## Ca7Cr(ScO3)6 in P-1, at 300 K
ML-r2SCAN+U results
lattice thermal conductivity: 5 W/(m K)

## Sr2HgS3 in Pnma, at 300 K
ML-r2SCAN+rVV10 results
lattice thermal conductivity: 1.1 W/(m K)

## Na3La2ScSe6 in C2/m, at 300 K
ML-r2SCAN+rVV10 results
lattice thermal conductivity: 1.9 W/(m K)

## CaAgScSe3 in Cmcm, at 300 K
ML-r2SCAN+rVV10 results
lattice thermal conductivity: 1.0 W/(m K)

## NiTe2O6F2 in P-3, at 300 K
ML-r2SCAN+U+rVV10 results
lattice thermal conductivity: 5 W/(m K)

## Gd3LuSnS7 in P63, at 300 K
ML-r²SCAN results
lattice thermal conductivity: 1.0 W/(m K)

## Na4Al3Te3O12(BH4) in P-43n, at 300 K
ML-r²SCAN results
lattice thermal conductivity: 1.7 W/(m K)

## Zn2In2O5 in R3m, at 300 K
ML-r²SCAN results
lattice thermal conductivity: 9 W/(m K)

## BaAgSmSe3 in Cmcm, at 300 K
ML-r2SCAN+rVV10 results
lattice thermal conductivity: 1.7 W/(m K)

## NaCrHfS4 in Imma, at 300 K
ML-r²SCAN results
lattice thermal conductivity: 4 W/(m K)

## Zr2Sc3V3O16 in C2/m, at 300 K
ML-r2SCAN+U results
lattice thermal conductivity: 2.3 W/(m K)

## Mg2Sc3CrS8 in R-3m, at 300 K
ML-r²SCAN results
lattice thermal conductivity: 11 W/(m K)

## SrSb2O6 in P-31m, at 300 K
ML-r²SCAN results
lattice thermal conductivity: 11 W/(m K)

## TiNb3O6 in R-3, at 300 K
ML-r2SCAN+U results
lattice thermal conductivity: 12 W/(m K)

## K2Ca2NClF2 in R-3m, at 300 K
ML-r²SCAN results
lattice thermal conductivity: 2.4 W/(m K)

## Mg2(AlO3)F in Pnma, at 300 K
ML-r²SCAN results
lattice thermal conductivity: 12 W/(m K)